# Neural-network predictions for possibly hypothetical materials (not calculations)

Q: What does ML-r2SCAN+rVV10 give for the neutral O vacancy in rhombohedral Se₄O₉ (space group R3̄) (O-rich)?
A: The formation energy is 1.07 eV.

Q: What does ML-r2SCAN give for the neutral O vacancy in triclinic Y₄Hf₃O₁₂ (space group P1̄) (O-rich)?
A: The formation energy is 6.74 eV.

Task: estimate the ML-r2SCAN result for the neutral Te vacancy in trigonal CoGaTe₃ (space group P3̄m1) (Te-rich).
Answer: formation energy 1.91 eV

Task: estimate the ML-r2SCAN+U result for the neutral Si vacancy in monoclinic K₆Si₂O₇ (space group P2₁/c) (Si-rich).
Answer: formation energy 11.86 eV